Surrogate-model predictions

At the ML-r²SCAN+rVV10 level, the tetragonal Ta₄N₅(100)/hexagonal Zr₅Al₃C(0001) interface shows a work of separation of 3.17 J/m².

According to ML-r²SCAN+rVV10, the cubic ZrB₁₂(111)/rhombohedral Ba₂PCl(011̄2) interface (remark: this method failed a lab check: work of separation) has a work of separation of 1.05 J/m².